About these data: all values are estimated by a machine-learned model of the named method and are neither calculated nor measured. Some random noise has been added.

The ML-predicted r2SCAN value of the dopant segregation energy for Ga at a site normally held by Si at the junction of LuSi and SiGe(001) (remark: an idealized interface) is about -0.4 eV.
The entry for the Fe interstitial at the interface between V3Pt (relaxed from COD 1538794) and Si(111) (remark: an idealized interface) records the ML-predicted r2SCAN dopant segregation energy (positive if the dopant prefers the semiconductor interior to every interface site) as -2.34 eV.
As for interstitial Ti with Br on the C sublattice as its nearest neighbour in SiC (P63mc), the complex binding energy (sum of the two neutral formation energies minus that of the neutral pair) with ML-predicted HSE06 comes out at about 0.3 eV.
In the ML-predicted r2SCAN description of the Zn-on-Si substitution located at the Si(001)/amorphous ErLaO3 boundary (remark: an idealized interface; a learned potential made the glass), the segregation energy is about -0.1 eV.
Property: binding energy (cost of moving the two defects far apart, all species neutral); system: BeO containing one Li atom in an interstitial position and S on the O sublattice as nearest neighbours; ML-predicted HSE06 value: -0.1 eV.
For the pair dissociation energy (energy needed to split the neutral pair into isolated neutral defects) of the nearest-neighbour pair of a single C atom replacing Ge and a single Mg atom replacing Ge in Ge, ML-predicted HSE06 yields 1.1 eV.
This section concerns a defect pair in germanium with the Fe_Ge substitutional defect next to Se substituting for Ge (remark: all defects neutral), whose defect-pair binding energy in ML-predicted HSE06 is 1.9 eV.
Within ML-predicted r2SCAN+rVV10, the relaxed film-substrate work of separation for an overlayer of Rh(111) on SiO2(111) (α-cristobalite structure) with 1.2e15 atoms/cm² of B at the buried interface (remark: this method failed a lab check: a work of adhesion's change between two substrates) comes to about 1.56 J/m².
Evaluating the defect-pair binding energy (all species neutral, positive for attraction) for the nearest-neighbour configuration of Cu substituting for Zr and W substituting for Zr in zircon, ZrSiO4 with ML-predicted HSE06 gives about 2.7 eV.
For the interfacial segregation energy for substitutional As at the plane of contact between amorphous Ti0.8B0.2O1.63N0.18 and SiGe(001) (remark: an idealized interface; a learned potential made the glass), the ML-predicted r2SCAN value is -0.6 eV.
The predicted relaxed work of separation for an overlayer of NiAl(110) on NiSi2(110) (fluorite structure) with Cr at a dose of 8.8e14 cm^-2 at the buried interface (remark: not checked against measurements), using ML-predicted r2SCAN, is about 2.28 J/m².
With ML-predicted r2SCAN, the work of separation (relaxed separated slabs minus the joined interface, per unit area, with the impurity on its preferred side) for Ag(111) bonded to TeO2(101) (paratellurite structure) with 4.6 atoms of Ti per square nanometre in between (remark: not checked against measurements) is 0.2 J/m2.
In this work, the binding energy (energy released when two neutral defects form a neutral pair) for a vacant O site directly beside the Fe-on-Zn substitution in wurtzite ZnO at the ML-predicted HSE06 level is about 0.5 eV.
For one Ru atom in an interstitial position placed at the Sc3Si5 (AlB2 type with ordered vacancies)-on-Ge(001) interface (remark: an idealized interface), ML-predicted r2SCAN gives the segregation energy (best interface site versus semiconductor bulk, negative values favour pile-up) as about -3.18 eV.
The work of separation after relaxation obtained with ML-predicted r2SCAN+rVV10 for the Ga(010)/Y2O3(110) (bixbyite structure) stack with N at an areal density of 3.8 nm^-2 between the layers (remark: this method failed a lab check: a work of adhesion's change between two substrates) is about 1.7 J/m².
As for one Mo atom in an interstitial position with an extra Mo atom between lattice sites as its nearest neighbour in silicon, the neutral binding energy (referenced to the two isolated neutral defects, positive if pairing is favoured) with ML-predicted HSE06 comes out at 0.85 eV.
The ML-predicted r2SCAN relaxed separation work for Pt(001) deposited over Zr at 0.36 monolayer coverage on rutile-type IrO2(100) (remark: not checked against measurements) is 1.5 J/m².
Using ML-predicted HSE06, we find that the defect binding energy (pair and separate parts all uncharged, positive means bound) for Ni occupying one Ge site and an extra Nb atom between lattice sites side by side in SiGe, ordered as zinc blende (the real alloy is random) is 1.93 eV.
